ML estimates for materials that may not exist (not simulated directly).

With ML-r2SCAN meta-GGA, we obtain for tetragonal RbMg4As2P (P4/mmm) an Eg (r2SCAN, no SOC) of 1.66 eV.

With ML-r²SCAN+rVV10, we obtain for orthorhombic BeSnSbP (I2_12_12_1) a vibrational zero-point energy of 45.9 meV/atom.

With ML-r²SCAN + spin-orbit coupling, we obtain for monoclinic C4H12AlLi (P2_1/c) a conduction-electron spin splitting of 0.0 meV.

Calculations on hexagonal Na8Hf3Cu5 (P-62m) with ML-r2SCAN meta-GGA yield a total DOS at the Fermi energy of 0.535 per eV per atom.